Machine-learning estimates, not calculations

At the surrogate r²SCAN+rVV10 level, Ca2Nb2O7(110) on YAlO3(001) shows a work of separation of 0.93 J/m².

At the surrogate r²SCAN+rVV10 level, Fd-3m MgCu2(100) on Fm-3m NbN(100) shows a work of separation of 1.83 J/m².

At the surrogate r²SCAN+rVV10 level, Mo2N(001) on LaOCl(001) (remark: this method failed a lab check: work of separation) shows a work of separation of 0.75 J/m².

According to surrogate r²SCAN+rVV10, Pm-3m LaPb3(100) on Fm-3m NiSi2(110) has a work of separation of 1.76 J/m².

According to surrogate r²SCAN+rVV10, I4/mcm Ir3Si(001) on Pm-3n Nb3Ge(111) has a work of separation of 5.07 J/m².

According to surrogate r²SCAN+rVV10, ThNi2(0001) on Ag(110) has a work of separation of 2.57 J/m².

At the surrogate r²SCAN+rVV10 level, Li2ZrF6(10-11) on MgBr2(0001) shows a work of separation of 0.15 J/m².

At the surrogate r²SCAN+rVV10 level, Zn(0001) bonded to MnP-type NiGe(011) (remark: this method has passed no lab check, and failed one on pairs that react) shows a work of separation of 1.57 J/m².

According to surrogate r²SCAN+rVV10, Sb2Te2Se(0001) on AlNbO4(110) has a work of separation of 0.34 J/m².

At the surrogate r²SCAN+rVV10 level, NiAl(110) on CuAlTe2(110) (remark: this method failed a lab check: work of separation) shows a work of separation of 1.12 J/m².

At the surrogate r²SCAN+rVV10 level, ScAl3(110) on PdCoO2(01-12) shows a work of separation of 2.86 J/m².

According to surrogate r²SCAN+rVV10, HfN(100) on Ta5B6(010) has a work of separation of 4.69 J/m².